Estimates, from a fitted model

Columns: ML-estimated bulk modulus [gigapascals]; ML-estimated room-temperature thermal conductivity [W/(cm K)]
Ge3Rb = 27 0.027
Rb2Ca3H8 = 26 0.036
Fe2.925Ca0.081Mg0.069Al1.71B0.19Si3O12 = 180 0.041
Co2SiTe4 = 46 0.017
CdP = 66 0.023
Ca2NdO6Ta = 140 0.021
K4NiO6Te (C2/m) = 58 0.017
Br6Rb4Zn = 13 0.0059
CoF (Fm-3m) = 110 0.12
Mn8TaTi3 = 150 0.10
C2MnO6Sr = 80 0.029
FeP2S4 = 30 0.035
Cr2GeSe4 (Fddd) = 55 0.015
Zr0.8Hf0.2O2 = 180 0.040
EuI3 = 17 0.010
HgS0.1Se0.9 = 56 0.0066